a-Si₀.₇Zr₀.₃O₂/InGaAs₂ stack by ML-r2SCAN with hybrid band edges (remark: a learned potential made the glass; this method failed a lab check) → conduction band offset (insulator relative to the semiconductor) 3.9 eV
InSb₀.₁₂₅As₀.₈₇₅/Cd₀.₈₁₂₅Zn₀.₁₈₇₅Se heterojunction on a (110) AlSb substrate by ML-HSE06 + SOC (remark: this method failed a lab check) → band offset CBM(second layer) − CBM(first layer) 0.3 eV
sodium bromate (R3m) by ML-DFT-r2SCAN → total (electronic + ionic) dielectric constant 5.8
RaSnF₄ bilayer by ML-r2SCAN+rVV10 (remark: this method failed a lab check) → work of separation W_sep 0.33 J m-2
amorphous Co50Y43Lu7 oxide by ML-r2SCAN with HSE06's shift (remark: a learned potential made the glass; this method failed a lab check) → predicted Tauc-plot optical bandgap 4.0 eV
Sr(OH)Cl (C2/m) by ML-DFT-r2SCAN → ε_∞ 2.6
SrTi₀.₅Hf₀.₅O₃/Ag₀.₅K₀.₅TaO₃ heterojunction on a (001) La₀.₅Bi₀.₅ScO₃ substrate by an ML model of a dielectric-dependent hybrid + SOC (remark: this method failed a lab check) → band offset VBM(first layer) − VBM(second layer) -0.3 eV
crystalline Au₃VN₄/a-HfSiO₄, with 4.5 O/nm² at the interface by ML-DFT-r2SCAN (remark: a learned potential made the glass; this method failed a lab check) → effective gate work function φ_m,eff 5.3 eV
CaScZn4 (Pmmm) by ML-DFT-r2SCAN → shear elastic modulus 40 GPa
melt-quenched amorphous Si₁₃.₈Al₁₂.₄Hf₉.₂O₆₄.₆ by ML-r2SCAN+rVV10 (remark: a learned potential made the glass) → Young's modulus E 103 GPa
Fe₂NiIr₃Pt₂ (C2) by ML-DFT-r2SCAN → free-carrier plasma frequency 3.3 eV
Ca₄AgZnGa₂ (R3̄m) by ML-DFT-r2SCAN → shear elastic modulus 25 GPa